{"compound": "Rb2InWF6", "space_group": "Fm-3m, #225", "method": "ML-r2SCAN+U shifted to the HSE06 gap", "direct optical absorption onset E_onset at 1 μm⁻¹ [eV]": 3.22}
{"compound": "ordered K0.125Na0.875MnO4", "space_group": "Pnma, #62", "method": "ML-r2SCAN shifted to the HSE06 gap", "direct optical absorption onset E_onset at 1 μm⁻¹ [eV]": 2.64}
{"compound": "TlOsO3", "space_group": "P-31c, #163", "method": "ML-r2SCAN shifted to the HSE06 gap", "direct optical absorption onset E_onset at 1 μm⁻¹ [eV]": 1.66}
{"compound": "FrMgAlF6", "space_group": "Imma, #74", "method": "ML-r2SCAN shifted to the HSE06 gap", "direct optical absorption onset E_onset at 1 μm⁻¹ [eV]": 9.28}
{"compound": "KVO3", "space_group": "P2/m, #10", "method": "ML-r2SCAN+U shifted to the HSE06 gap", "direct optical absorption onset E_onset at 1 μm⁻¹ [eV]": 4.61}
{"compound": "GeSi7C8", "space_group": "P-3m1", "method": "ML-r2SCAN shifted to the HSE06 gap", "direct optical absorption onset E_onset at 1 μm⁻¹ [eV]": 4.51}
{"compound": "La2(SO4)3", "space_group": "R-3c", "method": "ML-r2SCAN shifted to the HSE06 gap", "direct optical absorption onset E_onset at 1 μm⁻¹ [eV]": 7.33}
{"compound": "Cs2TmTlSe3", "space_group": "Immm, #71", "method": "ML-r2SCAN+rVV10 shifted to the HSE06 gap", "direct optical absorption onset E_onset at 1 μm⁻¹ [eV]": 2.65}
{"compound": "K2ZnCd2Bi2Se7", "space_group": "Cmce", "method": "ML-r2SCAN+rVV10 shifted to the HSE06 gap", "direct optical absorption onset E_onset at 1 μm⁻¹ [eV]": 2.12}
{"compound": "Pt2TeS6", "space_group": "C2/m", "method": "ML-r2SCAN+rVV10 shifted to the HSE06 gap", "direct optical absorption onset E_onset at 1 μm⁻¹ [eV]": 1.38}
{"compound": "Rb2SrUSe4", "space_group": "P2/m, #10", "method": "ML-r2SCAN+rVV10 shifted to the HSE06 gap", "direct optical absorption onset E_onset at 1 μm⁻¹ [eV]": 2.69}
{"compound": "RbGeO2(OH)", "space_group": "P-1", "method": "ML-r2SCAN shifted to the HSE06 gap", "direct optical absorption onset E_onset at 1 μm⁻¹ [eV]": 5.64}
{"compound": "Cs2Al2O3F2", "space_group": "C2/m, #12", "method": "ML-r2SCAN shifted to the HSE06 gap", "direct optical absorption onset E_onset at 1 μm⁻¹ [eV]": 6.85}
{"compound": "C26H22Li3N8O10", "space_group": "P-1, #2", "method": "ML-r2SCAN+rVV10 shifted to the HSE06 gap", "direct optical absorption onset E_onset at 1 μm⁻¹ [eV]": 2.75}
{"compound": "CaNi2(PO4)2", "space_group": "R-3, #148", "method": "ML-r2SCAN+U shifted to the HSE06 gap", "direct optical absorption onset E_onset at 1 μm⁻¹ [eV]": 5.62}
{"compound": "C6H6INO2Cr", "space_group": "Cc", "method": "ML-r2SCAN+rVV10 shifted to the HSE06 gap", "direct optical absorption onset E_onset at 1 μm⁻¹ [eV]": 3.49}
{"compound": "CuSe6Cl2", "space_group": "P-1", "method": "ML-r2SCAN+rVV10 shifted to the HSE06 gap", "direct optical absorption onset E_onset at 1 μm⁻¹ [eV]": 1.34}
{"compound": "NaTlMo3O10", "space_group": "P-1, #2", "method": "ML-r2SCAN shifted to the HSE06 gap", "direct optical absorption onset E_onset at 1 μm⁻¹ [eV]": 3.81}
{"compound": "AgInI4", "space_group": "I-4", "method": "ML-r2SCAN+rVV10 shifted to the HSE06 gap", "direct optical absorption onset E_onset at 1 μm⁻¹ [eV]": 2.95}
{"compound": "ordered Rb0.25Li0.75PaO3", "space_group": "Im-3, #204", "method": "ML-r2SCAN shifted to the HSE06 gap+SOC", "direct optical absorption onset E_onset at 1 μm⁻¹ [eV]": 4.98}
{"compound": "C10Th10N8Ni", "space_group": "P-1, #2", "method": "ML-r2SCAN+rVV10 shifted to the HSE06 gap", "direct optical absorption onset E_onset at 1 μm⁻¹ [eV]": 1.55}
{"compound": "CaSi2O4", "space_group": "P21/m, #11", "method": "ML-r2SCAN+U shifted to the HSE06 gap", "direct optical absorption onset E_onset at 1 μm⁻¹ [eV]": 4.30}
{"compound": "Y6Ni2Te6P2S9", "space_group": "P1, #1", "method": "ML-r2SCAN+rVV10 shifted to the HSE06 gap", "direct optical absorption onset E_onset at 1 μm⁻¹ [eV]": 1.37}
{"compound": "PdSnS3", "space_group": "C2/m, #12", "method": "ML-r2SCAN shifted to the HSE06 gap", "direct optical absorption onset E_onset at 1 μm⁻¹ [eV]": 2.37}
{"compound": "NaBiCl4", "space_group": "C2/c", "method": "ML-r2SCAN shifted to the HSE06 gap+SOC", "direct optical absorption onset E_onset at 1 μm⁻¹ [eV]": 3.84}
{"compound": "Hf2MnNiPO9", "space_group": "P21, #4", "method": "ML-r2SCAN+U shifted to the HSE06 gap", "direct optical absorption onset E_onset at 1 μm⁻¹ [eV]": 2.89}
{"compound": "RaLaCoTaO6", "space_group": "Cm, #8", "method": "ML-r2SCAN+U shifted to the HSE06 gap", "direct optical absorption onset E_onset at 1 μm⁻¹ [eV]": 4.30}
{"compound": "PdNaF5", "space_group": "C2/c, #15", "method": "ML-r2SCAN+U shifted to the HSE06 gap", "direct optical absorption onset E_onset at 1 μm⁻¹ [eV]": 3.24}
{"compound": "Ca5O(PO4)3", "space_group": "P63/m", "method": "ML-r2SCAN shifted to the HSE06 gap", "direct optical absorption onset E_onset at 1 μm⁻¹ [eV]": 4.11}
{"compound": "K2CuInF7", "space_group": "P212121, #19", "method": "ML-r2SCAN shifted to the HSE06 gap", "direct optical absorption onset E_onset at 1 μm⁻¹ [eV]": 4.84}
{"compound": "Sr2YZn2VO8", "space_group": "I4/mcm", "method": "ML-r2SCAN shifted to the HSE06 gap", "direct optical absorption onset E_onset at 1 μm⁻¹ [eV]": 3.16}
{"compound": "RbNbTl2Bi2O9", "space_group": "P-1, #2", "method": "ML-r2SCAN+rVV10 shifted to the HSE06 gap", "direct optical absorption onset E_onset at 1 μm⁻¹ [eV]": 3.18}